{"compound": "amorphous Ta8Ge23Si12Se57 (at.%)", "method": "ML-r²SCAN+rVV10", "remark": "a learned potential made the glass", "formation energy [eV/atom]": -0.35}
{"compound": "AuBS2", "space_group": "Cc", "system": "(110) surface", "method": "ML-r2SCAN", "surface energy [J/m2]": 0.18}
{"compound": "Sc2TeSe2(1 1 0) surface", "space_group": "No. 43", "method": "ML-r²SCAN+rVV10", "ionization potential [eV]": 5.59}
{"compound": "InAs0.9375P0.0625/In0.875Ga0.125As0.3125P0.6875 on In0.25Ga0.75As(001)", "method": "ML-HSE06 + spin-orbit coupling", "remark": "this method failed a lab check", "electron barrier from the first layer into the second [eV]": 0.32}
{"compound": "Pr3LuCr2O12", "space_group": "No. 5", "method": "ML-DD-r²SCANH with spin-orbit coupling", "remark": "4f levels left out", "estimated band gap [eV]": 3.86}
{"compound": "CaIrO4(1 1 1) surface", "space_group": "No. 60", "method": "ML-r2SCAN", "surface energy [J/m2]": 0.79}
{"compound": "amorphous Ge17Sb28Te25Se30 (at.%)", "method": "ML-r²SCAN+rVV10", "remark": "a learned potential made the glass", "density [g/cm³]": 5.36}
{"compound": "PbSnI4", "space_group": "No. 12", "system": "at 300 K", "method": "ML-r²SCAN+rVV10", "isotopically pure lattice thermal conductivity [W/(m K)]": 0.66}
{"compound": "CaTa on amorphous ZrO2", "method": "ML-r2SCAN", "remark": "a learned potential made the glass; this method failed a lab check", "effective work function [eV]": 3.54}
{"compound": "amorphous (TiO2)0.463(P2O5)0.22(SrO)0.317", "method": "ML-r²SCAN+rVV10", "remark": "a learned potential made the glass", "density [g/cm³]": 3.58}
{"compound": "Al(111) deposited on Mo2C(111) (ζ-Fe2N type)", "method": "ML-r²SCAN+rVV10", "remark": "this method failed a lab check", "work of separation [J/m²]": 3.22}
{"compound": "CsRb3Lu12O20", "space_group": "P-6", "method": "ML-r2SCAN", "shear modulus [GPa]": 45.1}
{"compound": "YPtAl5", "space_group": "P4/mmm", "system": "(112) surface", "method": "ML-r2SCAN", "work function [eV]": 4.27}
{"compound": "La5Y10Zn6Ni3", "space_group": "No. 123", "method": "ML-r2SCAN", "plasma frequency [eV]": 2.37}
{"compound": "La3LuO6", "space_group": "R-3", "system": "C on O's site", "method": "ML-HSE06", "remark": "further charges may be stable", "transition level above valence band (0/-1) [eV]": 3.23}
{"compound": "Cs2La2ZrSe6", "space_group": "C2/m", "method": "ML-HSE06", "estimated band gap [eV]": 2.50}
{"compound": "HfTi2S3", "space_group": "No. 194", "method": "ML-r2SCAN", "bulk modulus [GPa]": 150}
{"compound": "amorphous (Ga2O3)0.333(La2O3)0.265(MgO)0.291(Sc2O3)0.111", "method": "an ML model of a learned potential", "density [g/cm³]": 4.83}
{"compound": "Ir3Be2(11-20) surface", "space_group": "No. 164", "method": "ML-r2SCAN", "work function [eV]": 5.13}
{"compound": "Cd3Fe on amorphous ZrO2", "method": "ML-r2SCAN", "remark": "a learned potential made the glass", "unrelaxed work of separation [J/m²]": 0.55}
{"compound": "Au2TlSb2", "space_group": "No. 12", "system": "vacancy-mediated Tl self-diffusion, path: the easiest", "method": "ML-r²SCAN+rVV10 on a learned potential's paths", "migration barrier [eV]": 0.83}
{"compound": "YCu5 on top of ZnO(000-1)", "method": "ML-r²SCAN with HSE06 band edges", "remark": "this method failed a lab check", "electron barrier [eV]": 0.13}
{"compound": "RbNa2TlBr4", "space_group": "No. 25", "method": "ML-r²SCAN+rVV10", "estimated band gap [eV]": 3.48}
{"compound": "stack of two NbFeTe2 monolayers", "method": "ML-r²SCAN+rVV10", "remark": "this method failed a lab check", "work of separation [J/m²]": 0.356}